Surrogate-model predictions

{"compound": "Si3N4 (11-20) (P63/m) with a Mo2N (001) (I41/amd) overlayer", "method": "ML-estimated r2SCAN+rVV10", "remark": "this method failed a lab check: work of separation", "work of separation [J/m²]": 2.3}
{"compound": "Cu2CdGeTe4 (110) (I-42m) with a Bi3Se4 (0001) (R-3m) overlayer", "method": "ML-estimated r2SCAN+rVV10", "remark": "this method failed a lab check: work of separation", "work of separation [J/m²]": 0.4}
{"compound": "YGa2 (0001) (P6/mmm) with a Pd4S (110) (P-421c) overlayer", "method": "ML-estimated r2SCAN+rVV10", "work of separation [J/m²]": 4}
{"compound": "Ba2PCl (0001) (R-3m) with a PdCoO2 (01-15) (R-3m) overlayer", "method": "ML-estimated r2SCAN+rVV10", "remark": "this method failed a lab check: work of separation", "work of separation [J/m²]": 0.8}
{"compound": "FeF2 (001) (P42/mnm) with a TiN (100) (Fm-3m) overlayer", "method": "ML-estimated r2SCAN+rVV10", "remark": "this method failed a lab check: work of separation", "work of separation [J/m²]": 1.5}
{"compound": "SrF2 (111) (Fm-3m) with a Nb5Te4 (100) (I4/m) overlayer", "method": "ML-estimated r2SCAN+rVV10", "remark": "this method failed a lab check: work of separation", "work of separation [J/m²]": 0.2}
{"compound": "Pnma Ni2Ge(100) on Pm-3m LiTl(100)", "method": "ML-estimated r2SCAN+rVV10", "work of separation [J/m²]": 2}
{"compound": "LaH2 (111) (Fm-3m) with a PtIn2 (111) (Fm-3m) overlayer", "method": "ML-estimated r2SCAN+rVV10", "work of separation [J/m²]": 1.4}
{"compound": "Au (110) (Fm-3m) with a NiB (010) (Cmcm) overlayer", "method": "ML-estimated r2SCAN+rVV10", "work of separation [J/m²]": 2.7}
{"compound": "NbN (10-10) (P-6m2) with a NiAl (110) (Pm-3m) overlayer", "method": "ML-estimated r2SCAN+rVV10", "work of separation [J/m²]": 2.2}
{"compound": "Ga2O3 (01-12) (R-3c) with a BiGaO3 (100) (Pcca) overlayer", "method": "ML-estimated r2SCAN+rVV10", "work of separation [J/m²]": 1.7}
{"compound": "Mg3Sb2 (10-11) (P-3m1) with an IrO2 (100) (P42/mnm) overlayer", "method": "ML-estimated r2SCAN+rVV10", "remark": "this method failed a lab check: work of separation", "work of separation [J/m²]": 2.2}
{"compound": "CdS (11-20) (P63mc) with a NbRu (110) (P4/mmm) overlayer", "method": "ML-estimated r2SCAN+rVV10", "remark": "this method failed a lab check: work of separation", "work of separation [J/m²]": 2.2}
{"compound": "Lu (10-10) (P63/mmc) with a TbTe (100) (Fm-3m) overlayer", "method": "ML-estimated r2SCAN+rVV10", "work of separation [J/m²]": 1.5}
{"compound": "PbS (100) (Fm-3m) with a Ta2C (01-11) (P-3m1) overlayer", "method": "ML-estimated r2SCAN+rVV10", "remark": "this method failed a lab check: work of separation", "work of separation [J/m²]": 2}
{"compound": "Fm-3m PrH2(111) on I41/a CaWO4(101)", "method": "ML-estimated r2SCAN+rVV10", "remark": "this method failed a lab check: work of separation", "work of separation [J/m²]": 0.7}
{"compound": "Co2FeAl (100) (Fm-3m) with a ZrB2 (0001) (P6/mmm) overlayer", "method": "ML-estimated r2SCAN+rVV10", "work of separation [J/m²]": 5.3}
{"compound": "Rh (110) (Fm-3m) with a Zr3AlN (001) (Cmcm) overlayer", "method": "ML-estimated r2SCAN+rVV10", "work of separation [J/m²]": 5.1}